Estimated by a model fitted to DFT

crystal, theory, work of separation [J/m²]
I4/mcm Hf2Si(101) on Pnma NiGe(001), ML-predicted r2SCAN+rVV10, 3.29